Tl3SnF5 [I4/mcm] by ML-r²SCAN -> hole mass 1.6 m_e
K₂ZrMo₃O₁₂ [C2/c] by ML-r²SCAN -> hole mass 8 m_e
C₂₁H₁₄N₂O₃ [P2₁] by ML-r2SCAN+rVV10 -> hole mass 9 m_e
Ca₂TiO₄ [Pbam] by ML-r²SCAN -> hole mass 2.2 m_e